Rough figures, taken from calculations and perturbed at random.

Approximate hybrid DFT (HSE06) puts the E_bind for N_O (q = -1) + H_i (q = +1) -> (N_O–H_i) (q = 0) (energy cost of separating the pair) for a nitrogen substitutional on oxygen paired with a hydrogen interstitial defect in monoclinic HfO2 at 0.67 eV.
The entry for P0.6Ti0.4O2.3 on a 4H-SiC substrate (remark: a learned potential made the glass; this method failed a lab check: barrier for electrons) records the approximate r²SCAN with hybrid band edges conduction band discontinuity (insulator minus the semiconductor) as 1.3 eV.
Within approximate r²SCAN+rVV10 with HSE06 band edges, the Schottky barrier Φn for Cmcm ScGe2(021) on P-3m1 MgI2(01-11) (remark: this method failed a lab check: a barrier's change between two metals on one substrate) comes to about 2.42 eV.
For the conduction band discontinuity ΔEc (positive if higher in the top layer) for a vertical GeI2/HfSe3 heterostructure of monolayers, the approximate r²SCAN+rVV10 with HSE06 band edges value is 1.01 eV.
In approximate hybrid DFT (HSE06), the acceptor level (0/1-) above Ev associated with a zinc divacancy in monoclinic InGaZnO4 (P2/m, compositionally ordered alloy) (remark: v_Zn–v_Zn(0) can rearrange into a lower defect; v_Zn–v_Zn can rearrange into a lower defect) is about 1.5 eV.
With exchange and correlation described by approximate DFT (r2SCAN), the diffusivity activation energy EA for vacancy-mediated manganese diffusion on the aluminum sublattice in Al is about 1.76 eV.
